Estimates, from a fitted model

Columns: ML-estimated fundamental gap [eV]; ML-estimated optical dielectric constant; ML-estimated thermal conductivity κ [W/(m K)]
ErV2InO8 | 3.2, 4.1, 4.71
Ba2CoPS6 | 1.9, 5.0, 1.06
PdNa$_2$Se$_2$ | 1.2, 6.6, 1.55
Cu$_6$Cr$_9$Ge$_3$S$_{25}$ | 0.8, 11, 1.51
Ga$_{0.2}$In$_{0.8}$As$_{0.76}$Sb$_{0.24}$ (F-43m) | 0.35, 13, 5.2
Os$_2$Ba$_2$O$_7$ | 0.20, 9, 2.37
Cu$_{1.96}$Ag$_{0.1}$Zn$_{1.02}$Ge$_{0.57}$Si$_{0.41}$Se$_4$ | 1.6, 8, 1.52
Ga$_{1.03}$Se$_{0.25}$Te$_{0.75}$ | 1.5, 8, 5.7
CeGa$_3$S$_6$ | 2.3, 5.4, 1.22
PtS0.05Se1.95 | 0.9, 18, 4.67
CdS$_{0.85}$Se$_{0.15}$ (P6$_3$mc) | 2.2, 5.4, 5.01
InCuSe$_{0.12}$S$_{1.88}$ | 1.4, 7.1, 3.77
PtBr$_2$ | 1.9, 5.9, 3.78
Tl$_2$S$_{1.25}$Zn$_3$Te$_{0.75}$ (R-3m) | 0.9, 12, 2.07
O$_2$Sn$_{0.97}$Ti$_{0.03}$ | 3.9, 4.0, 56
Al$_5$ErP$_4$Se$_{12}$ | 2.0, 6.5, 1.31
Rb$_2$C$_3$ | 4.2, 2.8, 2.57
Sr3Sb0.85P0.15N | 1.2, 8.0, 1.73
Pd$_3$Cs$_8$Si$_3$Se$_{13}$ | 1.7, 4.6, 0.64
NaB$_{0.95}$Al$_{0.05}$H$_4$ | 7.4, 2.4, 3.77
Bi$_3$KSe$_5$ | 0.48, 15, 0.70
In1.97Sn0.03O3 | 3.5, 4.0, 9.5
Zn$_6$NdCs$_3$Te$_5$Br$_8$ | 2.7, 4.2, 0.466
Ba5(Ga2O5)2 | 4.1, 3.6, 2.20